Estimates, from a fitted model

Columns: ML-estimated refractive index; ML-estimated microhardness [GPa]; ML-estimated static relative permittivity; ML-estimated bulk modulus [gigapascals]; ML-estimated linear expansion coefficient [ppm/K]
NaBaI3(H2O)2 = 1.8 0.9 7.3 16.4 31
Na2Mg2S3O12 = 1.5 3.5 6.6 57 18
LiZnB4N5 = 1.9 15 8.2 119 8
rhodium molybdenum oxide Rh2Mo3O12 = 2.2 5.9 7.8 43.1 9
Hg3TlSb2I3 = 3.2 0.76 21.8 21.8 27
AlBi2TeSBr5 = 2.6 0.8 17.4 20.5 22
SrCo2S2O = 2.5 3.6 12.2 64 13
Ag2Sr2S3O12 = 1.7 2.0 9.6 57 17
Tl2GeF6 (space group Fm-3m) = 1.6 1.0 13.7 21.6 28
Si0.9Al0.1O1.972H0.016 (space group P42/mnm) = 1.8 23 9.3 270 4.9
cesium rubidium dysprosium chloride Cs2RbDyCl6 = 1.6 0.56 7.0 16.9 32
aluminum cobalt selenide Al6CoSe10 = 2.4 3.1 8.9 42.1 9
Li2NiS2O12H8 = 1.5 2.0 5.7 36.9 22
BaCeMg3N4 (space group I41/a) = 2.6 7.9 20.8 96 11
HgHSeO4 = 1.8 1.6 10.2 42.8 21
nickel chromium tungsten oxide Ni0.95Cr0.05WO4 = 2.3 7.7 13.4 173 9
cesium gadolinium oxide CsGdO2 = 1.9 3.6 15.6 76 14
potassium copper bromide KCuBr3 = 1.9 0.73 7.6 15.2 30
Rb2PtBr6 (space group Fm-3m) = 2.1 0.8 6.5 13.8 43
Ca3Tb2O5Cl2 = 1.9 3.6 13.8 83 13
indium selenide bromide = 2.3 0.9 10.5 19.9 21
NaRb3NiPbCl10 = 1.7 0.9 7.7 20.0 32
strontium zinc lead fluoride Sr5Zn2PbF18 = 1.5 2.5 9.7 71 16
Cr2CN2Cl2 = 2.2 4.4 6.7 31.1 15